Predictions of a model fitted to DFT:

Within ML-r²SCAN, rhombohedral Ti2Co3W2 in R3m, No. 160 is found to have an estimated band gap of 0.00 eV.

Within ML-r2SCAN+rVV10, orthorhombic NiB2S3 in Cmcm, No. 63 is found to have a shear modulus of 41.6 GPa.

cubic Ca2Ti6Al6Ga2PdAu in Fm-3m, No. 225 was studied in ML-r²SCAN, where its bulk modulus equals 102 GPa.

Within ML-r²SCAN, tetragonal LiTi6Cu3O12 in I4, No. 79 is found to have a formation energy of -2.59 eV per atom.

triclinic Cs3Zr12Sn2OsCl34 in P1, No. 1 was studied in ML-r2SCAN+rVV10, where its electron effective mass equals 18.8 electron masses.

Within ML-r2SCAN+rVV10, non-crystalline Ga0.56Ba0.29W0.15O1.58 (remark: a learned potential made the glass) is found to have a formation energy of -2.40 eV/atom.

Within ML-r2SCAN+D3, non-crystalline Ga0.07Ge0.15Se0.56S0.22 (remark: a learned potential made the glass) is found to have a formation energy of -0.16 eV/atom.

Strontium incorporated on the silver sublattice (Sr_Ag) in tetragonal RbAg5Se3 in P42/mnm, No. 136 was studied in ML-r2SCAN+rVV10 with HSE06 band edges (remark: further charges may be stable), where its transition level above valence band (+1/0) equals 0.46 eV.

the orthorhombic Pd3Sn2Ge(010) surface in Cmcm, No. 63 was studied in ML-r²SCAN, where its adsorption energy of CO by r2SCAN equals -0.65 eV.

Within ML-r2SCAN+rVV10 with HSE06 band edges, ZrSiTe/monolayer Sb2Te3 (remark: this method failed a lab check) is found to have an electron barrier of 0.39 eV.

Within ML-r2SCAN with HSE06 band edges, a lanthanum-on-tellurium antisite defect (La_Te) in triclinic LaTaO3(TeO3) in P-1, No. 2 (remark: further charges may be stable) is found to have a transition level above valence band (0/-1) of 1.45 eV.

Within ML-r²SCAN, the triclinic Cs8Ag8Bi7InCl40(112) surface in P-1, No. 2 is found to have an ionization energy of 6.20 eV.